Estimated by a model fitted to DFT

ML-HSE06 hybrid DFT predicts that Ta on Hf's site next to Ti on Hf's site in HfO2 (space group Pca21) has a pairing energy (positive if bound) for Ta_Hf^+1 + Ti_Hf^0 -> (Ta_Hf–Ti_Hf)^+1 of 0.15 eV.

surrogate HSE06 hybrid DFT predicts that a Pt_Si-Mn_i pair in 4H-SiC (remark: shallow levels aren't counted) has a (-2/-3) charge transition level below the CBM of 0.08 eV.